{"formula": "Mg2IrZn(130) surface", "sg": "Cmcm", "xc": "ML-r²SCAN", "vacuum work function [eV]": 3.8}
{"formula": "LaLiO3", "sg": "Pnma", "case": "neutral missing O atom (v_O), at the O-rich extreme", "xc": "ML-r²SCAN", "defect formation energy [eV]": 0.5}
{"formula": "Ti5O4", "sg": "I4/m", "case": "(110) surface", "xc": "ML-r²SCAN", "vacuum work function [eV]": 2.9}
{"formula": "Mg3Be2SnON4", "sg": "P3m1", "xc": "ML-r²SCAN", "G [GPa]": 115}
{"formula": "amorphous Se88Mg12 oxide", "xc": "ML-HSE", "remark": "a learned potential made the glass", "estimated bandgap with tail states [eV]": 4.3}
{"formula": "CdZnTe2 (112) [P-4m2] [zincblende (110)]/SiTe2 (10-10) [P-3m1]", "xc": "ML-r2SCAN+rVV10", "remark": "this method failed a lab check", "work of separation [J m-2]": 0.3}
{"formula": "CuNi3Be5", "sg": "P3m1", "xc": "ML-r²SCAN", "resistivity ρ at 300 K [μΩ-cm]": 8}
{"formula": "CaC5H2O4N2·H2O", "sg": "P2_1/c", "xc": "ML-r²SCAN", "bulk modulus B0 [GPa]": 39}
{"formula": "ZrGa2/c-BN (110) interface", "xc": "ML-r2SCAN with HSE06 band edges", "remark": "this method failed a lab check", "n-type SBH [eV]": 2.9}
{"formula": "Cd (0001) contact to monolayer ZrNCl", "xc": "ML-r2SCAN+rVV10 with HSE06 band edges", "remark": "this method failed a lab check", "n-type SBH [eV]": 0.1}
{"formula": "BaV2(P2O7)2", "sg": "P-1", "xc": "ML-r2SCAN+U and HSE06", "high-frequency dielectric constant ε∞": 2.9}
{"formula": "Cu (001)–LiNbO3 (11−20) interface", "xc": "ML-r2SCAN+rVV10", "remark": "this method failed a lab check", "work of separation [J m-2]": 1.0}
{"formula": "AlV2O4(116) surface", "sg": "I4_1/amd", "xc": "ML-RPBE", "RPBE-calculated chlorine adsorption energy ΔE_Cl* [eV]": -2.0}
{"formula": "BaPdBi", "sg": "Pnma", "xc": "ML-GGA-PBEsol", "G [GPa]": 21}
{"formula": "Co5Rh6Ge(12-32) surface", "sg": "P-3m1", "xc": "an ML model of the study of adsorption in HSE06+D4 (starting from r2SCAN's structures)", "COOH adsorption energy (HSE06+D4) [eV]": -1.5}
{"formula": "FeAl35N36", "sg": "P3m1", "xc": "ML-HSE", "estimated energy band gap [eV]": 3.6}